Ru3Zr on amorphous HfO2 was studied in ML-r2SCAN (remark: a learned potential made the glass; this method failed a lab check), where its effective work function equals 4.04 eV.
Ge (100) with a RuSb overlayer was studied in ML-r²SCAN with HSE06 band edges (remark: this method failed a lab check), where its electron barrier equals 0.65 eV.
Mg on Zr's site in Zr3N4 (I-43d) was studied in ML-HSE06 (remark: further charges may be stable), where its transition level above valence band (+1/0) equals 0.01 eV.
Within ML-r²SCAN+rVV10, K3Np2Ag3Ge4Te12 (Immm) is found to have a predicted band gap of 0.04 eV.